These calculated values have been blurred a little, so none is exact

approximate r2SCAN predicts that Au diffusing interstitially in tetragonal SrTiO3 (q = +1) has a migration barrier (in all three dimensions) of 0.73 eV.